| Formula | Theory | Remark | Electron barrier [eV] |
|---|---|---|---|
| Lu/diamond (111) Schottky contact | ML-r²SCAN with HSE06 band edges | this method failed a lab check | 4.12 |
| V₃B₂/AlSb (001) Schottky contact | ML-r²SCAN with HSE06 band edges | this method failed a lab check | 1.00 |
| ZrPd₃/Si (100) Schottky contact, with interfacial S | ML-r²SCAN with HSE06 band edges | this method failed a lab check | 0.45 |
| Sc3Si5 on 3C-SiC(110) | ML-r²SCAN with HSE06 band edges | this method failed a lab check | 0.46 |
| RhO2 on CdZnTe2(001) | ML-r²SCAN with HSE06 band edges | this method failed a lab check | 1.28 |
| Nb₃Ir/ZnO (0001) Schottky contact | ML-r²SCAN with HSE06 band edges | this method failed a lab check | -0.66 |
| YNi/InAlAs₂ (001) Schottky contact | ML-r²SCAN with HSE06 band edges | this method failed a lab check | 0.21 |
| NbZn₃/4H-SiC (0001̄) Schottky contact | ML-r²SCAN with HSE06 band edges | this method failed a lab check | 1.86 |